# A fitted model's guesses for real and hypothetical materials

ML-DFT-r2SCAN run on TcP in P-6m2 finished: estimated band gap = 0.0 eV
ML-r2SCAN+rVV10 with HSE06 band edges run on fcc Au(100)/cubic ScPdSb(100) Schottky contact (remark: this method failed a lab check) finished: electron barrier = 0.5 eV
ML-r2SCAN+rVV10 run on Rb₂MgSnTe₄(110) surface in I4̄2m finished: surface energy = 0.3 J/m²
ML-DFT-r2SCAN run on CuZn2GaSe4 in I-42m, (001) surface finished: ionization energy = 5.0 eV
ML-DFT-HSE06 run on distrontium cerium oxide(010) surface in Pbam, from the bulk band edges finished: ionization energy = 4.9 eV
ML-DFT-r2SCAN run on TiGa₂Sn₂ in R3̄m finished: mean linear thermal expansion at 300 K = 14 ppm/K
ML-r2SCAN+rVV10 run on trigonal Si₃N₄(101̄0) on rhombohedral TlBiTe₂(101̄4) (remark: this method failed a lab check) finished: work of separation = 1.3 J/m²
ML-r2SCAN+rVV10 run on ThTi₃Al₄(201) surface in Cmmm finished: surface energy = 1.7 J/m²
ML-DFT-r2SCAN run on Zn2MnO3 in Cc finished: electron effective mass = 0.24 electron masses
ML-r2SCAN+U run on CaCr₂(PO₄)₂ in P1̄, neutral O vacancy defect (Vac(O)), under oxygen-rich conditions finished: formation energy = 4.5 eV
ML-r2SCAN+rVV10 run on ZrTeS₄ in P2/m, at T = 300 K finished: isotopically pure lattice thermal conductivity = 4 W/(m K)
ML-r2SCAN+rVV10 with HSE06 band edges run on film of orthorhombic InVO₄(011) on orthorhombic BaZnF₄(110) finished: valence offset (film less substrate) = 0.5 eV
ML-r2SCAN+rVV10 run on a-SnO₂-In₂O₃-Ga₂O₃-ZnO (molar ratio 47.4:19.7:11.8:21.1) (remark: a learned potential made the glass) finished: density = 6.4 g/cm³
ML-DFT-HSE06 run on TlSrTa₃O₇(SeO₃)F₂ in P2₁2₁2₁ finished: estimated band gap = 4.6 eV
ML-DFT-HSE06 run on zinc(II) fluoride(100) surface in P4₂/mnm, from the bulk band edges finished: ionization energy = 10.4 eV
ML-DFT-r2SCAN run on Sc5Ni2Te2 in Pnma finished: shear modulus = 36 GPa
ML-r2SCAN with HSE06's shift run on a-SiO₂-La₂O₃-Al₂O₃ (molar ratio 71:16.8:12.3) (remark: a learned potential made the glass; this method failed a lab check) finished: estimated Tauc gap = 6.5 eV
ML-HSEsol run on Cd2ZnAlSn2As5Se in P1 (remark: without LO-TO splitting) finished: highest zone-center phonon = 348 cm⁻¹
ML-RPBE run on RhNi₂Sn(110) surface in Fm3̄m finished: adsorption energy of H by RPBE = -0.5 eV
an ML model of the study of adsorption in HSE06+D4 (starting from r2SCAN's structures) run on Sc₄B₂N₃(101̄3) surface in P3̄m1 finished: adsorption energy of S by HSE06+D4 = -3.4 eV
ML-DFT-r2SCAN run on HgNb₂O₆ in Pbcn finished: electron effective mass = 2.1 electron masses
ML-r2SCAN+rVV10 with HSE06 band edges run on film of tetragonal MnF₂(100) on hexagonal SrP(101̄0) finished: valence offset (film less substrate) = -2.7 eV
ML-DFT-r2SCAN run on Ti₄TeSe₆S in P3m1 finished: formation energy = -1.3 eV per atom
an ML model of a dielectric-dependent hybrid + spin-orbit coupling run on K₀.₅Ag₀.₅TaO₃/PbZr₀.₇₅Sn₀.₂₅O₃ heterojunction on a (001) KNbO₃ substrate (remark: this method failed a lab check) finished: electron barrier from the first layer into the second = 0.2 eV